Estimates for ideal, clean interfaces

{"compound": "Fm-3m LaSb(100) on Fm-3m LaMg3(111)", "method": "ML-r2SCAN+rVV10", "work of separation [J/m²]": 1.18}
{"compound": "NdScO3(100) grown on SnO(001)", "method": "ML-r2SCAN+rVV10", "work of separation [J/m²]": 0.48}
{"compound": "cubic NbN(100) grown on YGe3(010)", "method": "ML-r2SCAN+rVV10", "work of separation [J/m²]": 1.97}
{"compound": "C2/m Ti8Se3(20-1) on P63/mmc PtSn(10-10)", "method": "ML-r2SCAN+rVV10", "work of separation [J/m²]": 3.4}
{"compound": "Nb3Ge(111) grown on Dy(10-11)", "method": "ML-r2SCAN+rVV10", "work of separation [J/m²]": 3.05}
{"compound": "NiAs(10-11) grown on TaN(10-10) [P-62m]", "method": "ML-r2SCAN+rVV10", "work of separation [J/m²]": 3.43}
{"compound": "ZrIr3(100) grown on MnO2(100)", "method": "ML-r2SCAN+rVV10", "remark": "this method failed a lab check: work of separation", "work of separation [J/m²]": 3.16}
{"compound": "Fm-3m LaS(100) on R-3m Ba2PCl(10-14)", "method": "ML-r2SCAN+rVV10", "remark": "this method failed a lab check: work of separation", "work of separation [J/m²]": 0.65}
{"compound": "Fm-3m ZrC(100) on P4/mmm TaRu(111)", "method": "ML-r2SCAN+rVV10", "work of separation [J/m²]": 3.29}
{"compound": "K(110) grown on SiC(110) [F-43m]", "method": "ML-r2SCAN+rVV10", "remark": "this method failed a lab check: work of separation", "work of separation [J/m²]": 1.05}
{"compound": "Rh2P(111) grown on RaF2(111)", "method": "ML-r2SCAN+rVV10", "remark": "this method failed a lab check: work of separation", "work of separation [J/m²]": 1.12}
{"compound": "Cr(110) on Al2O3(100) (β-gallia structure)", "method": "ML-r2SCAN+rVV10", "remark": "this method failed a lab check: a work of adhesion's change between two substrates", "work of separation [J/m²]": 0.8}
{"compound": "InSb(111)A grown on Li2Te(111)", "method": "ML-r2SCAN+rVV10", "work of separation [J/m²]": 0.55}
{"compound": "I-42d CdSnAs2(110) on F-43m BN(110)", "method": "ML-r2SCAN+rVV10", "work of separation [J/m²]": 0.45}
{"compound": "TmAu(100) grown on GdTaO4(11-1)", "method": "ML-r2SCAN+rVV10", "remark": "this method failed a lab check: work of separation", "work of separation [J/m²]": 1.96}
{"compound": "Mo2N(101) grown on CuS(0001)", "method": "ML-r2SCAN+rVV10", "work of separation [J/m²]": 3.62}
{"compound": "Fm-3m Cu(100) on P4/mmm MnIr(112)", "method": "ML-r2SCAN+rVV10", "work of separation [J/m²]": 3.57}
{"compound": "Ti3SiC2(0001) grown on YB2(10-11)", "method": "ML-r2SCAN+rVV10", "work of separation [J/m²]": 3.16}
{"compound": "RuSb2(010) grown on cubic CdSe(110)", "method": "ML-r2SCAN+rVV10", "work of separation [J/m²]": 0.93}
{"compound": "W2C(010) grown on Cd(0001)", "method": "ML-r2SCAN+rVV10", "work of separation [J/m²]": 2.44}
{"compound": "Cr3C(011) grown on TiSe2(0001)", "method": "ML-r2SCAN+rVV10", "work of separation [J/m²]": 2.16}
{"compound": "Mo3Ge(100) grown on KAlF4(001)", "method": "ML-r2SCAN+rVV10", "remark": "this method failed a lab check: work of separation", "work of separation [J/m²]": 0.47}
{"compound": "Mg(0001) bonded to NbC(110) (rock salt structure)", "method": "ML-r2SCAN+rVV10", "remark": "this method has passed no lab check, and failed one on pairs that react", "work of separation [J/m²]": 2.84}
{"compound": "Mo2N(101) grown on CuAl2(101)", "method": "ML-r2SCAN+rVV10", "work of separation [J/m²]": 4.62}